Learned estimates of DFT results for possibly hypothetical materials (not first-principles results).

HfGa3 on ZnSe(001)
functional: ML-DFT (r2SCAN)
interface energy: 0.5 J/m²

AlGaN2(0001)–Tl interface
functional: ML-DFT (r2SCAN)
interface energy: 1.6 J/m²

SiGe(100)–CoZn13 interface
functional: ML-DFT (r2SCAN)
interface energy: 0.9 J/m²

CdSe(000-1)–Hf5Si3 interface
functional: ML-DFT (r2SCAN)
interface energy: -0.2 J/m²

InAs(110)–NiZn interface
functional: ML-DFT (r2SCAN)
interface energy: 0.9 J/m²

AlGaN2(10-10)–V2AlC interface
functional: ML-DFT (r2SCAN)
interface energy: 0.9 J/m²

InGaP2(110)–W5Si3 interface
functional: ML-DFT (r2SCAN)
interface energy: 1.5 J/m²

3C-SiC(100)–VSi2 interface
functional: ML-DFT (r2SCAN)
interface energy: 2.7 J/m²